{"formula": "amorphous Mg92Ta8 oxide", "xc": "ML-r²SCAN+rVV10", "remark": "a learned potential made the glass", "tensile modulus [GPa]": 127}
{"formula": "Fe0.66Hf0.16W0.1P0.08 metallic glass", "xc": "ML-DFT (r2SCAN)", "remark": "a learned potential made the glass; the modulus is about 15% above a fully relaxed glass's", "tensile modulus [GPa]": 142}
{"formula": "a-Ge0.56C0.33O0.11 (1.963 g/cc)", "xc": "ML-r²SCAN+rVV10", "remark": "a learned potential made the glass", "tensile modulus [GPa]": 96}
{"formula": "Mo0.76B0.16Ta0.08 metallic glass", "xc": "ML-DFT (r2SCAN)", "remark": "a learned potential made the glass; the modulus is about 15% above a fully relaxed glass's", "tensile modulus [GPa]": 195}